Estimates, from a fitted model

Columns: ML-estimated average atomic volume [Å³ per atom]; ML-estimated incompressibility [GPa]; ML-estimated Debye θ [K]
Si₉P₁₂Rh₂₆: 13.46, 209, 338
KZnNdF₅: 15.09, 50.0, 290
F₂Ni₂O₈PbV₂: 12.28, 89, 394
HRbC₃F: 15.57, 14.2, 208
BaMnF6: 13.66, 47.9, 292
Na₂YC₂IO₆: 15.80, 39.4, 300
Sr₂Si₄Ir₅: 17.11, 155, 313
K₂GePbO₄: 17.94, 41.4, 235
cubic Fe₂SiRu [Fm-3m, #225]: 11.96, 221, 458
Ga₂GeH₂SeO₉: 10.91, 71, 435
Bi₁₀H₈SeS₂N₂: 20.1, 28.3, 144
Fe₂S₂Te: 18.50, 43.0, 263
MnAsTe: 22.9, 37.4, 221
Ga₃NiN: 13.45, 125, 344
Te₃RuC₄: 23.3, 19.6, 174
ZnCdGeS₄: 22.4, 46.8, 272